Estimates for ideal, clean interfaces

We ran ML-estimated r2SCAN+rVV10 on 4H SiC(0001)A on R-3m NiBr2(0001) and found that its work of separation is 0.39 J/m².
We ran ML-estimated r2SCAN+rVV10 on P-4m2 AlInAs2(100) [zincblende (110)] on P213 RuSi(110) and found that its work of separation is 2.04 J/m².
When hexagonal calcium monophosphide (10$\bar{1}$0) deposited on orthorhombic lanthanum ferrite (100) is calculated with ML-estimated r2SCAN+rVV10, the work of separation is 1.48 J/m².
When rhombohedral LaCuO$_3$(01$\bar{1}$2) deposited on hexagonal Zr$_5$Al$_3$C(10$\bar{1}$0) is calculated with ML-estimated r2SCAN+rVV10, the work of separation is 7.3 J/m².
When Fm-3m Pt(100) on Pm-3m BaMoO3(111) is calculated with ML-estimated r2SCAN+rVV10, the work of separation is 4.13 J/m².
When cubic Ni$_3$Ge(111) deposited on hexagonal Zr$_5$Al$_3$C(0001) is calculated with ML-estimated r2SCAN+rVV10, the work of separation is 3.79 J/m².
When Ni(111) on Mg-ended KMgF3(001) (cubic perovskite structure) is calculated with ML-estimated r2SCAN+rVV10 (remark: this method failed a lab check: a work of adhesion's change between two substrates), the work of separation is 0.59 J/m².
We ran ML-estimated r2SCAN+rVV10 on Pm-3m TmIn3(110) on P63/mmc Co(0001) and found that its work of separation is 2.62 J/m².